Estimated by a model fitted to DFT

formula, functional, remark, work of separation [J/m²]
F-43m GaAs(100) on Pnma Sr2Sn(001), estimated r2SCAN+rVV10, -, 1.28
Pnma ThS2(001) on P63mc CdSe(11-20), estimated r2SCAN+rVV10, -, 0.53
Gd2BiO2(001) deposited on Ti2C(100), estimated r2SCAN+rVV10, -, 2.43
V2GaC(0001) deposited on Mo3Si(100), estimated r2SCAN+rVV10, -, 5.16
Mo5Ge3(100) deposited on SrSe(100), estimated r2SCAN+rVV10, this method failed a lab check: work of separation, 1.13
Ni3Sn4(20-1) deposited on RbSmO2(0001), estimated r2SCAN+rVV10, this method failed a lab check: work of separation, 0.52
P42/mnm IrO2(100) on Pm-3m BaMoO3(110), estimated r2SCAN+rVV10, -, 2.63
Nb2GaC(0001) deposited on HfMo2(111), estimated r2SCAN+rVV10, -, 6.01
ZrW2(111) deposited on Rb2O(111), estimated r2SCAN+rVV10, this method failed a lab check: work of separation, 2.16
P63mc InN(10-10) on Pnma BaH2(001), estimated r2SCAN+rVV10, -, 1.3
MgAg(110) deposited on SiC2N4(100), estimated r2SCAN+rVV10, this method failed a lab check: work of separation, 1.02
TaB(010) deposited on Ni2In3(0001), estimated r2SCAN+rVV10, -, 3.55
F-43m GaP(110) on I4/mmm Ba2ZnN2(001), estimated r2SCAN+rVV10, -, 0.87
SrCuAs(11-20) deposited on GeS(100), estimated r2SCAN+rVV10, -, 0.78
Pnma PbCl2(001) on F-43m BP(100), estimated r2SCAN+rVV10, -, 0.32
TiAl(110) deposited on RbLuS2(0001), estimated r2SCAN+rVV10, this method failed a lab check: work of separation, 0.29
I41/amd Mo2N(001) on I4/mcm Mo2B(211), estimated r2SCAN+rVV10, -, 4.06
NbB(111) (CrB structure) covered by Au(001), estimated r2SCAN+rVV10, "this method has passed no lab check, and failed one on pairs that react", 3.32
Cmcm NiB(010) on P42/mnm SnO2(110), estimated r2SCAN+rVV10, this method failed a lab check: work of separation, 1.26
Sc5Ge3(10-10) deposited on GdScO3(001), estimated r2SCAN+rVV10, this method failed a lab check: work of separation, 2.45
Sb(0001) deposited on ZrH2(112), estimated r2SCAN+rVV10, -, 1.18
YZn(111) deposited on Na2O(111), estimated r2SCAN+rVV10, this method failed a lab check: work of separation, 1.18
Fm-3m Ca(111) on Fd-3m MgCu2(110), estimated r2SCAN+rVV10, -, 2.17
Cr3C(001) deposited on ZrNi3(10-11), estimated r2SCAN+rVV10, -, 5.38